## I41/amd Mg2NF(101) covered by Pm-3m TmMg(100)
ML-r2SCAN+rVV10 with HSE06 band edges results
remark: this method failed a lab check; 4f levels left out
p-type SBH: 2.95 eV

## R-3m GeSb2Te4(0001) covered by Pm-3m NiAl(110)
ML-r2SCAN+rVV10 with HSE06 band edges results
remark: this method failed a lab check
p-type SBH: 0.24 eV

## Cmcm Sr2Ta2O7(010) covered by Fm-3m Pb(100)
ML-r2SCAN+rVV10 with HSE06 band edges results
remark: this method failed a lab check
p-type SBH: 3.90 eV

## P-3m1 SrMg2Sb2(10-11) covered by Cmcm ZrGe2(010)
ML-r2SCAN+rVV10 with HSE06 band edges results
remark: this method failed a lab check
p-type SBH: 0.80 eV

## I4/mcm Ta2B(001) on P4mm BaTiO3(100)
ML-r2SCAN+rVV10 with HSE06 band edges results
remark: this method failed a lab check
p-type SBH: 3.08 eV

## Im-3m V(110) on P-3m1 La2O2Se(01-11)
ML-r2SCAN+rVV10 with HSE06 band edges results
remark: this method failed a lab check
p-type SBH: 2.69 eV

## F-43m SiC(110) covered by P63/mmc Nb4AlC3(0001)
ML-r2SCAN+rVV10 with HSE06 band edges results
remark: this method failed a lab check
p-type SBH: 1.77 eV

## Cmc21 Bi2GeO5(110) covered by Fm-3m TiN(100)
ML-r2SCAN+rVV10 with HSE06 band edges results
remark: this method failed a lab check
p-type SBH: 3.25 eV